Estimated by a model fitted to DFT

With ML-HSE, we obtain for interstitial Co next to interstitial N in wurtzite AlN [P63mc] a binding energy Eb (positive if bound) for (Co_i-N_i) (q = +2) from Co_i (q = +1) + N_i (q = +1) of 0.54 eV. With ML-estimated HSE, we obtain for C_i–C_Al in alpha-aluminum oxide [R-3c] a binding energy Eb (positive if bound) for (C_Al-C_i) (q = -5) from C_Al (q = -3) + C_i (q = -2) of 1.87 eV. Calculations on Ga_Cd–F_Te in zinc-blende cadmium telluride [F-43m] with ML-estimated HSE yield a binding energy Eb (positive if bound) for neutral defects of 0.73 eV. With estimated HSE, we obtain for F_Si–Al_C in 4H-silicon carbide (remark: shallow levels aren't counted) a (-1/-2) charge transition level above the VBM of 2.72 eV. With estimated HSE, we obtain for Cl on S's site next to Mg on W's site in 2H-WS2 [P63/mmc] (remark: shallow levels aren't counted) a (-1/-2) charge transition level above the VBM of 0.61 eV. With ML-predicted HSE, we obtain for I_N–As_B in cubic boron nitride [F-43m] (remark: shallow levels aren't counted) an acceptor ionization energy (0/-1) of 5.48 eV. Calculations on Vac_O–C_O in cubic magnesia [Fm-3m] with ML-HSE (remark: shallow levels aren't counted) yield a (+2/+1) charge transition level above the VBM of 2.41 eV. Calculations on Y interstitial migration in ordered zinc-blende Si0.5Ge0.5 [F-43m] (triply positive) with ML-r²SCAN yield a migration barrier of 1.56 eV. With ML-estimated HSE, we obtain for Cl_i–Sb_Mo in 2H-molybdenum disulphide (remark: shallow levels aren't counted) an acceptor ionization energy (0/-1) of 1.27 eV. Calculations on P on Si's site next to interstitial Na in α-quartz SiO2 [P3221] with ML-estimated HSE yield a binding energy Eb (positive if bound) for neutral defects of 3.72 eV. Calculations on Mo_Si–La_Hf in hafnon (hafnium orthosilicate) with ML-estimated HSE yield a binding energy Eb (positive if bound) for (La_Hf-Mo_Si) (q = -1) from La_Hf (q = -1) + Mo_Si (q = 0) of 0.21 eV. With ML-predicted HSE, we obtain for Na_Ga–Na_Ga in wurtzite gallium(III) nitride (remark: shallow levels aren't counted) a (-1/-2) charge transition level above the VBM of 1.41 eV. Calculations on Mo migration by the interstitial mechanism in Sc2O3 [Ia-3] (bixbyite, charge +3) with ML-predicted r²SCAN yield a migration barrier of 2.34 eV. Calculations on diffusion of the B_Hf-Vac_Hf complex in monoclinic hafnia [P2_1/c] (net charge -5) with surrogate r²SCAN yield a migration barrier of 2.15 eV. With estimated HSE, we obtain for a complex of an interstitial vanadium atom and a La-on-Zr substitution in monoclinic zirconium dioxide [P2_1/c] (remark: shallow levels aren't counted) an acceptor ionization energy (0/-1) of 4.23 eV. With ML-predicted r²SCAN, we obtain for vanadium migration by the interstitial mechanism in GeO2 [P3121] (α-quartz, charge +3) a migration barrier of 0.9 eV. With ML-HSE, we obtain for F_i–Zn_Ga in beta-gallium(III) oxide [C2/m] a binding energy Eb (positive if bound) for (Zn_Ga-F_i) (q = -2) from Zn_Ga (q = -1) + F_i (q = -1) of -0.21 eV. Calculations on Fe migration by the interstitial mechanism in ZnO [P63mc] (wurtzite, charge +3) with ML-predicted r²SCAN yield a migration barrier of 0.9 eV. Calculations on La_Si–La_Si in beta-silicon nitride with ML-HSE (remark: shallow levels aren't counted) yield an acceptor ionization energy (0/-1) of 1.35 eV. Calculations on diffusion of the Sb_Mo-Vac_Mo complex in bcc molybdenum [Im-3m] with ML-r²SCAN yield a migration barrier of 1.72 eV. With estimated HSE, we obtain for Ni_i–Cl_i in zinc-blende ZnS [F-43m] (remark: shallow levels aren't counted) a (+3/+2) charge transition level below the CBM of 3.26 eV. With ML-r²SCAN, we obtain for P migration by the vacancy mechanism in GaAs [F-43m] (zinc-blende, on As's site, paired with a vacancy of As, charge +3) a migration barrier of 2.03 eV. Calculations on N migration by the vacancy mechanism in LiTaO3 [R3c] (rhombohedral, on O's site, paired with a vacancy of O, charge -1) with ML-estimated r²SCAN yield a migration barrier of 3.35 eV. With surrogate HSE, we obtain for O_i–Cu_i in diamond cubic silicon (remark: shallow levels aren't counted) a (+1/0) charge transition level above the VBM of 1.07 eV. With estimated HSE, we obtain for Co migration by the interstitial mechanism in InGaZnO4 [P2/m] (ordered crystalline, charge +3) a migration barrier of 1.09 eV. With ML-HSE, we obtain for Te_O–Al_Hf in monoclinic ordered Hf0.5Zr0.5O2 [Pc] (modeled as an ordered alloy) (remark: shallow levels aren't counted) a (-1/-3) charge transition level above the VBM of 5.54 eV. Calculations on Ca on La's site next to Ga on O's site in rhombohedral LaAlO3 [R-3c] with ML-HSE yield a binding energy Eb (positive if bound) for (Ca_La-Ga_O) (q = -2) from Ca_La (q = -1) + Ga_O (q = -1) of 0.13 eV. With ML-HSE, we obtain for Fe_i–Cl_i in diamond (carbon) a binding energy Eb (positive if bound) for EF at the CBM of 1.89 eV. With estimated HSE, we obtain for Ni_i–W_Ca in cubic calcium fluoride [Fm-3m] (remark: shallow levels aren't counted) a (+4/+3) charge transition level above the VBM of 2.77 eV.